# Neural-network predictions

formula; symmetry; case; theory; remark; result
tetragonal In(101)/hexagonal Ru(0001) interface, lattice match 2; -; -; ML-r2SCAN+rVV10; -; work function difference (film minus the substrate) -1.16 eV
CaIn3GeTeMo9Rh; C2; -; ML-DFT-r2SCAN; -; lowest principal unscreened plasma frequency 1.47 eV
tetragonal BaMoO₄(001)/hexagonal Hf₅Al₃N(0001) interface; -; -; ML-r2SCAN+rVV10; -; minimum atom–atom distance between film and substrate 1.97 Å
Cs₄Tl₄H₆O; #146; -; ML-r2SCAN+rVV10 shifted to the HSE06 gap; -; coefficient of direct absorption for 589 nm light 0.1 per μm
RbLu(SO₄)₂; #148; -; ML-r2SCAN shifted to the HSE06 gap; -; RI at 589 nm (polarization ⊥ c) 1.60
tin(IV) nitride; #176; Sn-on-N antisite defect; ML-r2SCAN, against HSE06's band edges; -; depth of the defect's deepest level from the nearer band edge 0.51 eV
Mg₇Sn₂Bi₂; #65; -; ML-DFT-r2SCAN; -; Poisson coefficient 0.279
CuPd(110)/rock salt-structured ZrC(110) interface; -; -; ML-r2SCAN+rVV10; this method failed a lab check; Young's contact angle 22 °
cubic LiGa(110)/hexagonal Mo₂GaC(10-10) interface, lattice match 3; -; -; ML-r2SCAN+rVV10; -; work function difference (film minus the substrate) -0.20 eV
Zr₆U₃Ge₂Sb; #63; -; ML-DFT-r2SCAN; -; Im ε_inter at ħω = 5 eV 10.1
Pd₅Ni₂Au; #139; -; ML-DFT-r2SCAN; -; Im ε_inter at ħω = 1.25 eV 34.7
LiCaGaN₂; #12; -; ML-DFT-r2SCAN; -; Debye temperature 644 K